orthorhombic gallium tantalum oxide (GaTaO<sub>4</sub>) (Pbcn) by ML-DD-r2SCANH with spin-orbit coupling => predicted band gap E<sub>g</sub> 5.36 eV
orthorhombic Ti<sub>4</sub>CN<sub>3</sub> (Cmmm) by ML-r2SCAN => bulk elastic modulus 286 GPa